These calculated values have been blurred a little, so none is exact.

The approximate HSE06 value of the (+5/+4) level's depth below the conduction band minimum for C on O's site next to interstitial Cu in monoclinic HfO2 (P21/c) (remark: C_O–Cu_i(+5) may not be converged; the host may rearrange around C_O–Cu_i(+4); a level of C_O–Cu_i may be missing) is about 3.12 eV.
For Ti3SiC2 on 4H-SiC(000-1) (remark: this method failed its lab check), the approximate r²SCAN with HSE06 band edges hole barrier height is about 2.3 eV.
For the electron barrier height for cubic YPd3(110) deposited on tetragonal AgInS2(110) (remark: this method failed a lab check: a barrier's change between two metals on one substrate), the approximate r²SCAN+rVV10 with HSE06 band edges value is 0.14 eV.
Q: What is the approximate PBE0 binding energy Eb for Al_Hf^-1 + Si_Hf^0 ⇌ (Al_Hf–Si_Hf)^-1 (positive if bound) for the silicon-aluminum pair (Si_Hf–Al_Hf) in HfO2 (hafnium oxide) (#29)? A: 1.0 eV.
The 3D migration energy barrier Em for Fe migration by the interstitial mechanism in C (Fd-3m, diamond-cubic, charge 0, unpaired electrons: 2), according to approximate r2SCAN, is about 1.39 eV.
Density functional theory with approximate HSE06 with spin–orbit coupling puts the E_seg relative to the bulk for S for Si in the film (site 10, with 5 Ti and 3 Si as neighbours) at a contact of amorphous Ti0.50Si0.50 on Si, wide sample 6 at about -2.44 eV.
Evaluating the upper limit on E_mig for 3D diffusion for Sb_i diffusion in zircon-type hafnium silicate (#141, q = -1) with approximate r2SCAN gives about 0.4 eV.
Within the approximate HSE06 approximation, the (0/−1) level's depth below the conduction band minimum for F on O's site next to Hf on Al's site in theta-Al2O3 (C2/m) takes the value 1.2 eV.
In this work, the (+3/0) level relative to the valence band maximum for the niobium-nitrogen pair (Nb_Hf–N_O) in monoclinic hafnium oxide (#14) at the approximate r2SCAN level is 0.72 eV.
Using approximate r²SCAN+rVV10 with HSE06 band edges, we find that the conduction band offset of the film with respect to the substrate for cubic CdS(110)/tetragonal HgCdTe2(100) [zincblende (110)] is about 0.67 eV.
Result for a titanium–oxygen divacancy (V_Ti–V_O) in rutile titanium dioxide (#136) (remark: sensitive to the host's soft mode; the host may rearrange around v_O–v_Ti(0); the host may rearrange around v_Ti(0)), approximate HSE06 level, binding energy Eb for neutral pair from neutral constituents (positive if bound): 4.63 eV.
Entry for substitutional Ga on Ge site 4, coordinated by 3 Ti, 2 Ge and 1 Si, in atomic layer 1 of the Si0.5Ge0.5/amorphous Ti0.50(Si,Ge)0.50 interface (sample 9): approximate r²SCAN (VASP, relaxed) E_seg relative to the bulk = -0.4 eV.
Approximate r2SCAN E_rel (lowest found at r = 3.36 Å, q = -1, zero at the nearest pair) for C on O's site next to F on O's site in HfO2 (Pca21): about 0.02 eV.
Using approximate r²SCAN+rVV10 with HSE06 band edges, we find that the hole barrier height for tetragonal Zr5Te4(110) deposited on α-Mg3Sb2(0001) (remark: this method failed a lab check: a barrier's change between two metals on one substrate) is about 0.59 eV.
The segregation energy at the most favorable site that approximate r2SCAN assigns to the Ag host with La solute at T = 500 K is about -1.03 eV.
Note on SnS/PdSe2 bilayer (remark: this method failed a lab check: barrier for holes): valence band offset of the bottom layer with respect to the top layer with approximate r²SCAN+rVV10 with HSE06 band edges is -1.2 eV.
